ML-r²SCAN+rVV10 gives amorphous Zr48Al22La21Nb9 oxide (remark: a learned potential made the glass) an avg. CN of cations of 6.17.